Predictions of a model fitted to DFT for materials that may not exist (not first-principles results)

TaGaZn2N4 (Pbca)
functional: ML-PBEsol
compression modulus: 162 GPa

La4Co3Ge10Pt3 (Ibam)
functional: ML-r2SCAN
compression modulus: 115 GPa

Nb2TiO4 (P1)
functional: ML-r²SCAN+U
compression modulus: 178 GPa

Mg2W8Se13S16 (R3m)
functional: ML-r²SCAN+rVV10
compression modulus: 36.2 GPa

CdTbKTe3 (Cmcm)
functional: ML-r²SCAN+rVV10
compression modulus: 22.9 GPa

Ba3SrO4 (Cmmm)
functional: ML-r2SCAN
compression modulus: 80 GPa

In2Rh4Mg2B (I4/mmm)
functional: ML-r2SCAN
compression modulus: 141 GPa

CoScB4 (Pbam)
functional: ML-r2SCAN
compression modulus: 231 GPa

Mg13Ge5 (P-3m1)
functional: ML-r²SCAN+rVV10
compression modulus: 51.6 GPa

ZrNiCd (Cmcm)
functional: ML-r2SCAN
compression modulus: 114 GPa

nickel carbodiimide (Cmc21)
functional: ML-r2SCAN
compression modulus: 95 GPa

Al6Be2O11 (P21)
functional: ML-r2SCAN
compression modulus: 229 GPa